Estimates, from a fitted model

ML-estimated band gap [eV]:
Ca2EuVO6 | 2.8
TlGeSe4SAu3 | 1.2
LaSbS2Br1.88I0.12 | 2.3
YZn0.99Pt0.01AsO | 1.8
MoClO2F3 | 2.9
Zn0.31Mg0.69Bi2O4 | 2.8
ZnGe1.6As0.4 | 0.8
Ga0.4Al1.6O3 | 7.5
Er2CS2O2 | 3.0
ZnCoCaO3 | 2.6
Ho0.2Sm0.8N | 1.4
SnAg2GeO4 | 2.2
CsIr0.05Re0.95O4 | 2.5
BaHBr3O9 | 5.1
Yb1.25Dy0.75O3 | 4.6
HgAg2GeSe4 | 1.0
MnCa4Ge2S9 | 2.5
RbYTe4O10 | 3.6
IrTi6La4Sr3O23 | 2.3
In2Na2SiSe6 | 2.6
Cs2GeAg2S4 | 3.0
SnZn4Se6 | 1.8
Ga2SrAs2 | 0.74
Y0.07Pr0.93H3 | 2.2
Sn3NiCs2S8 | 1.8
NBr | 3.3
DyV2BiS8 [I41/amd] | 1.1
Ag15As4Cl3O16 | 2.2
GdGaHo4S9 | 2.5
Na0.35Ag0.15GePb1.75S4 | 2.0
Hg0.99Sn0.01O | 2.3
BiI0.24Br0.76 | 0.22